ML estimates for possibly hypothetical materials (not calculations):

compound	symmetry	case	method	remark	result
Cs2Li2Be2Zn2SnTe8	P-1, No. 2	V(Li)^×, Li-rich	ML-r2SCAN	-	ΔE_f 2.41 eV
Tc3Ti on top of amorphous ZrO2	-	-	ML-r2SCAN	a learned potential made the glass	work per unit area to separate the interface without relaxation 3.21 J/m²
Sr3P6O6N8	P-3, No. 147	Si(N)	ML-r2SCAN with HSE06 band edges	further charges may be stable	trap level E_t − E_v (0/-) 3.04 eV
SrxPb1−xZrO3 (x = 0.5)/SrxPb1−xSnO3 (x = 0.5) heterostructure (substrate: BaSnO3(001))	-	-	an ML model of a dielectric-dependent hybrid with spin–orbit coupling	this method failed a lab check	valence band lineup (Sr0.5Pb0.5ZrO3 measured from Sr0.5Pb0.5SnO3) 0.50 eV